| crystal | symmetry | system | functional | remark | result |
|---|---|---|---|---|---|
| CaBi2O4 | C2/m | Bi on Ca's site, in the growth that favours it most | ML-r²SCAN+rVV10 with HSE06 band edges | further charges may be stable | formation energy with Fermi level in mid gap -0.47 eV |
| NbB2(10-11) (P6/mmm) on a SrN6(001) (Fddd) substrate | - | - | ML-r²SCAN+rVV10 with HSE06 band edges | this method failed a lab check | electron barrier 1.94 eV |
| Se95Nb5 glass | - | - | ML-r²SCAN+rVV10 | a learned potential made the glass | Young's modulus 12.5 GPa |
| Ru3Hg10Ga4Nb3Se28 | P-3m1 | - | ML-r²SCAN+rVV10 | - | estimated band gap 0.00 eV |
| Ni2Se3N12 | P21 | - | ML-r²SCAN+U | - | electron effective mass 5.4 m_e |
| Sn3SrSe4 | R-3m | Se-on-Sn antisite defect (Se_Sn) | ML-r²SCAN+rVV10 with HSE06 band edges | further charges may be stable | transition level above valence band (0/-1) 0.15 eV |
| H11C6N3O3 | P-42m | - | ML-HSE06 | - | electronic permittivity 2.45 |
| Pb3AuNi | P21/m | - | ML-r²SCAN | - | formation energy 0.01 eV/atom |
| PdN2O6 | P21/c | Cr incorporated on the Pd sublattice (Cr_Pd) | ML-HSE06 | further charges may be stable | transition level above valence band (0/-1) 3.04 eV |
| interface between Pd2Ga and SiGe(110) | - | - | ML-r²SCAN | - | interface energy 0.48 J/m² |
| CdSe1−xTex (x = 0.1875)/GaP1−xSbx (x = 0.875) interface, pseudomorphic on GaSb(001) | - | - | ML-HSE06 + SOC | this method failed a lab check | electron barrier from the first layer into the second 0.44 eV |
| Ga in Ag at 750 K | - | - | ML-r²SCAN | - | free energy of segregation to grain boundaries -0.19 eV |
| ML arsenene supported on Ag(110) | - | - | ML-r²SCAN+rVV10 with HSE06 band edges | this method failed a lab check | electron barrier 0.50 eV |
| Sb2Se3 | Pnma | Zn on Sb's site, in the growth that favours it most | ML-r²SCAN+rVV10 with HSE06 band edges | further charges may be stable | formation energy with Fermi level in mid gap 0.48 eV |
| GdOs2SeGa | Cmcm | - | ML-r²SCAN | - | estimated band gap 0.00 eV |
| GaAs1−xPx (x = 0.5)/InAs1−xPx (x = 0.375) interface, pseudomorphic on GaAs0.3125Sb0.6875(001) | - | - | ML-HSE06 + SOC | this method failed a lab check | hole barrier from the first layer into the second 0.22 eV |